Machine-learning estimates, not calculations

| crystal | theory | remark | work of separation [J/m²] |
|---|---|---|---|
| orthorhombic dicobalt silicide (100)/hexagonal terbium(0001) interface | surrogate r2SCAN+rVV10 | - | 4.37 |
| orthorhombic Sr₂PdO₃(001)/orthorhombic silver(III) oxide (110) interface | surrogate r2SCAN+rVV10 | - | 2.16 |
| Tl(0001) on Ta-ended TaN(0001) (tungsten carbide structure) | surrogate r2SCAN+rVV10 | this method has passed no lab check, and failed one on pairs that react | 2.47 |
| Pm-3m ScRh3(100) on Fm-3m TiC(100) | surrogate r2SCAN+rVV10 | - | 3.49 |
| F-43m GaN(111)A on P-3m1 CaMg2N2(0001) | surrogate r2SCAN+rVV10 | - | 2.21 |
| hexagonal zirconium(0001)/orthorhombic YGe₃(001) interface | surrogate r2SCAN+rVV10 | - | 3.11 |
| hexagonal Nb₂AlC(0001)/cubic strontium oxide (100) interface | surrogate r2SCAN+rVV10 | this method failed a lab check: work of separation | 1.18 |
| tetragonal dimolybdenum boride (001)/trigonal tantalum hemicarbide (011̄1) interface | surrogate r2SCAN+rVV10 | - | 5.02 |
| orthorhombic dinickel germanide (100)/rock-salt thorium monoselenide (100) interface | surrogate r2SCAN+rVV10 | - | 2.13 |
| body-centered tetragonal indium(101)/orthorhombic silver copper sulfide (110) interface | surrogate r2SCAN+rVV10 | this method failed a lab check: work of separation | 0.95 |
| L12 VIr₃(111)/cubic vanadium nitride (100) interface | surrogate r2SCAN+rVV10 | - | 2.65 |
| orthorhombic bismuth metasilicate (110)/tetragonal bismuth oxyiodide (001) interface | surrogate r2SCAN+rVV10 | - | 0.23 |
| trigonal Ti₆O(0001)/cubic Pd₁₃Te₃(111) interface | surrogate r2SCAN+rVV10 | - | 4.53 |
| hexagonal nickel nitride (0001)/trigonal zirconium ditelluride (0001) interface | surrogate r2SCAN+rVV10 | - | 1.54 |
| hexagonal silver cobalt oxide (101̄0)/P-AuBr(001) interface | surrogate r2SCAN+rVV10 | - | 0.29 |
| P4/mmm FePt(100) on R3m NiS(11-20) | surrogate r2SCAN+rVV10 | - | 2.78 |
| marcasite-type copper diselenide (001)/tetragonal Cr₅B₃(112) interface | surrogate r2SCAN+rVV10 | - | 3.64 |
| hexagonal titanium(0001)/orthorhombic rubidium trisulfide (110) interface | surrogate r2SCAN+rVV10 | this method failed a lab check: work of separation | 2.5 |
| rhombohedral NaRhO₂(101̄4)/rhombohedral Ba₂BiSbO₆(011̄2) interface | surrogate r2SCAN+rVV10 | - | 0.81 |
| P63/mmc Zr2InN(0001) on C2/m Sr2Ru3O10(10-1) | surrogate r2SCAN+rVV10 | - | 7.07 |
| C2/m AlNbO4(001) on Fm-3m NaCl(100) | surrogate r2SCAN+rVV10 | - | 0.34 |
| Heusler Co₂FeGa(111)/orthorhombic zirconium pentatelluride (010) interface | surrogate r2SCAN+rVV10 | - | 1.62 |
| orthorhombic bismuth vanadate (010)/orthorhombic GeAsSe(001) interface | surrogate r2SCAN+rVV10 | - | 0.35 |
| R-3m SrCN2(01-12) on R-3c PrAlO3(01-12) | surrogate r2SCAN+rVV10 | - | 1.2 |